In contrast, Na4Gd3ClO9 has an ML-estimated elastic constant C12 of 104 GPa.
In contrast, Ta0.49W0.51 has an ML-estimated elastic constant C12 of 194 GPa.